{"compound": "Ca2AgIn3Al4", "space_group": "P-4m2", "method": "ML-DFT (r2SCAN)", "colour CIELAB (L*)": 81.5}
{"compound": "Ag5Zn2Ge2", "space_group": "P-1", "method": "ML-DFT (r2SCAN)", "colour CIELAB (L*)": 87.4}
{"compound": "Mg3Sc7Ge6Te2Ir4Au2", "space_group": "Amm2", "method": "ML-DFT (r2SCAN)", "colour CIELAB (L*)": 73.8}
{"compound": "Rh7Al2", "space_group": "I212121", "method": "ML-DFT (r2SCAN)", "colour CIELAB (L*)": 86.5}
{"compound": "VNiIrGa", "space_group": "I4̄m2", "method": "ML-DFT (r2SCAN)", "colour CIELAB (L*)": 80.0}
{"compound": "Pu₆RuSe₂", "space_group": "P6̄2m", "method": "ML-DFT (r2SCAN)", "colour CIELAB (L*)": 78.9}
{"compound": "TaGa₅Rh₆", "space_group": "Immm", "method": "ML-DFT (r2SCAN)", "colour CIELAB (L*)": 75.8}
{"compound": "Mg₁₆S₇", "space_group": "I4̄3m", "method": "ML-DFT (r2SCAN)", "colour CIELAB (L*)": 80.7}
{"compound": "SrPd₂Si", "space_group": "P6₃/mmc", "method": "ML-DFT (r2SCAN)", "colour CIELAB (L*)": 78.1}
{"compound": "HoRh6Ge6", "space_group": "P6/mmm", "method": "ML-DFT (r2SCAN)", "colour CIELAB (L*)": 76.5}
{"compound": "Nb₂SnSb₂Pd₄₀Pt₆", "space_group": "P4/mmm", "method": "ML-DFT (r2SCAN)", "colour CIELAB (L*)": 84.5}
{"compound": "Ga₆Cu₆Bi₂As₃", "space_group": "Cm", "method": "ML-r²SCAN+rVV10", "colour CIELAB (L*)": 82.4}
{"compound": "Mn3Ge2", "space_group": "R-3m", "method": "ML-DFT (r2SCAN)", "colour CIELAB (L*)": 77.1}
{"compound": "Ca₂Ir₂P", "space_group": "P4/mbm", "method": "ML-DFT (r2SCAN)", "colour CIELAB (L*)": 73.9}
{"compound": "Ge6RuNb2", "space_group": "Immm", "method": "ML-DFT (r2SCAN)", "colour CIELAB (L*)": 78.4}
{"compound": "Ni₂Ti₂Al", "space_group": "Imma", "method": "ML-DFT (r2SCAN)", "colour CIELAB (L*)": 78.3}
{"compound": "Sr₂Ta₃Al", "space_group": "R3̄m", "method": "ML-DFT (r2SCAN)", "colour CIELAB (L*)": 79.1}
{"compound": "Nb₄C₃Sb", "space_group": "P6₃/mmc", "method": "ML-DFT (r2SCAN)", "colour CIELAB (L*)": 81.7}
{"compound": "Ca₆Ti₁₁Nb₃Ni₉Pd", "space_group": "I4/mmm", "method": "ML-DFT (r2SCAN)", "colour CIELAB (L*)": 76.3}
{"compound": "Ta₁₅Ir", "space_group": "Pm3̄m", "method": "ML-DFT (r2SCAN)", "colour CIELAB (L*)": 76.8}
{"compound": "YPd₄In₂Al", "space_group": "R3̄m", "method": "ML-DFT (r2SCAN)", "colour CIELAB (L*)": 77.8}
{"compound": "Hf₃MnC₂As₂", "space_group": "P3m1", "method": "ML-DFT (r2SCAN)", "colour CIELAB (L*)": 73.3}
{"compound": "InCo8Ni9Sn2", "space_group": "I-43d", "method": "ML-DFT (r2SCAN)", "colour CIELAB (L*)": 82.0}
{"compound": "YIr₂Ti₂", "space_group": "I4/mmm", "method": "ML-DFT (r2SCAN)", "colour CIELAB (L*)": 73.9}